crystal & symmetry & system & theory & remark & result \\
\hline
amorphous SiO2/HfO2 with an oxide layer of 75% Ti and 25% Mg & - & - & ML-r²SCAN & a learned potential made the glass; this method failed a lab check; the HfO2 is largely crystalline & gate threshold voltage shift -0.132 V \\
MgAl₂Te₂S₂ & No. 5 & Hf-on-Al substitution & an ML model of the study of a defect (r2SCAN+rVV10, against HSE06's band edges, with one trapped carrier's self-interaction removed) & further charges may be stable & ΔEf of the defect at midgap under optimal growth conditions for its formation 1.51 eV \\
NiCoMnS₃ & No. 11 & - & ML-HSE06 & - & predicted band gap Eg 0.00 eV \\
KTaO3/NaSbO3 on BaSn0.5Ge0.5O3(001) & - & - & an ML model of a dielectric-dependent hybrid with spin–orbit coupling & this method failed a lab check & conduction band step from the first layer to the second layer -1.27 eV \\
nickel aluminate & No. 144 & - & ML-r2SCAN and HSE06 & - & high-frequency relative permittivity 3.28 \\
P63/mmc Zr2N2S(0001) on Pnnm FeSe2(010), fit 2 & - & - & ML-r2SCAN+rVV10 with HSE06 band edges & - & valence band step from the substrate to the film -0.58 eV \\
Zn2CrO4 & Imma & - & ML-r2SCAN+U & without LO-TO splitting & ω_max(Γ) 679 1/cm \\
Sr₃Tl₇In₇Bi₂Se₂₀ & No. 1 & Gd-on-Tl substitution & ML-r2SCAN with HSE06 band edges & further charges may be stable; 4f levels left out & (+1/0) defect level above the top of the valence band 1.39 eV \\